These calculated values have been blurred a little, so none is exact.

Estimated segregation energy normalized by the number of defects for the B-doped Mo Σ13(320) GB (interstitial site 1) (approximate r²SCAN): about -3.3 eV.
For a (10-11) grain boundary in Ru with O in hole 1, in a 2-fold cell, the segregation energy normalized by the number of defects at the approximate r²SCAN (Ansatz, on a learned potential's structure, cutoff ev: 650, mesh ang: 32) level of theory is -0.9 eV.
According to approximate r²SCAN (VASP, on a learned potential's structure, cutoff ev: 450, mesh ang: 32, semicore: True), the segregation energy normalized by the number of defects for the Mo Σ17(530) GB with interstitial C at site 2 equals about -2.44 eV.
Approximate HSE06 (VASP, on a learned potential's structure, coarse mesh) | a (10-13) grain boundary in Ru with C substituted at the large-volume site | segregation energy normalized by the number of defects | about 1.42 eV
The segregation energy normalized by the number of defects for a Σ9(114) grain boundary in Mo with O for its tight atom, according to approximate r²SCAN (Ansatz, on a learned potential's structure, mesh ang: 32), is about -1.80 eV.
Next is a Σ19(331) grain boundary in Rh, second form, with O for its tight atom, where approximate r²SCAN puts the segregation energy normalized by the number of defects at -1.28 eV.
Estimated segregation energy normalized by the number of defects for a Σ27(115) grain boundary in Co with O at interstitial site 1 (approximate r²SCAN): about -1.02 eV.
If you need the segregation energy normalized by the number of defects for a (10-14) grain boundary in Ru, second form, with O in hole 2 and C in hole 3 and C for its tight atom, approximate r²SCAN gives -1.31 eV.
In approximate r²SCAN (VASP, on a learned potential's structure, cutoff ev: 450, mesh ang: 32), the segregation energy normalized by the number of defects associated with the Cu Σ3(110) twist GB co-doped with C and S on the large- and small-volume substitutional sites, respectively is about -1.04 eV.
